Output of a DFT surrogate for known or invented materials (not calculations).

With ML-r2SCAN+rVV10, we obtain for Zr0.56Ti0.28Ba0.16O1.84 glass (remark: a learned potential made the glass) a density of 5.02 g/cm^3.
With ML-HSE06, on the structure from r2SCAN, we obtain for Cr3RbO5 in C2/c an optical dielectric constant ε∞ calculated with HSE06 of 4.21.
Calculations on a (100)-oriented surface of Hf3YN5 in Cmcm with ML-DFT (r2SCAN) yield a surface energy per unit area of 1.98 J/m².
With ML-r2SCAN+rVV10, we obtain for K2ThI2F4 in I4/mmm a mh* of 1.47 m_0.
With ML-r2SCAN+rVV10, we obtain for a (001)-oriented surface of Bi4SnCuSr2P in C2/m an electron work function of 4.18 eV.
With ML-r2SCAN+rVV10, we obtain for Sn2MgLi2Te4 in R-3m a mh* of 0.45 m_0.
Calculations on barium trimolybdate (BaMo3O10) in P21/c (at 300 K) with ML-r2SCAN+U yield an isotopically pure lattice thermal conductivity of 1.52 W m⁻¹ K⁻¹.
Calculations on a zirconium substitutional on scandium in scandium arsenate (ScAsO4) in I41/amd with ML-hybrid DFT (HSE06) (remark: further charges may be stable) yield a (1+/0) donor level above the valence band of 4.92 eV.
Calculations on a nitrogen substitutional on sulfur in low-temperature Ag7PS6 argyrodite (in the growth that favours it most) with ML-r2SCAN with HSE06 band edges (remark: further charges may be stable) yield a ΔHf (EF = E_VBM + Eg/2) of 2.55 eV.
Calculations on the In0.1875Ga0.8125As0.6875Sb0.3125/InP heterojunction, coherently strained to (001)-oriented InAs with ML-HSE06 + spin-orbit coupling (remark: this method failed a lab check) yield an electron barrier from the first layer into the second layer of 0.21 eV.
Calculations on P42/mnm MoO2(101) on Fm-3m GeTe(100) with ML-r2SCAN+rVV10 with HSE06 band edges (remark: this method failed a lab check) yield an electron injection barrier of 0.21 eV.
With ML-hybrid DFT (HSE06), we obtain for amorphous As21Si30S49 (remark: a learned potential made the glass) an estimated electronic gap not counting tail states of 2.94 eV.
Calculations on a film of ErSi on β-Ga2O3(-201) with ML-DFT (r2SCAN) yield a γ_int of -4.66 J/m².
With ML-DFT (r2SCAN), we obtain for the crystalline Al3Mo/HfSiO4 interface (remark: a learned potential made the glass) an unrelaxed work of adhesion of 1.15 J/m².
Calculations on BiOBr(001) on CaTe(100) with ML-r2SCAN+rVV10 with HSE06 band edges yield a hole barrier from the film into the substrate of -3.09 eV.
With ML-r2SCAN+rVV10, we obtain for InBP2 in I-42d (at 300 K) an isotopically pure lattice thermal conductivity of 34 W m⁻¹ K⁻¹.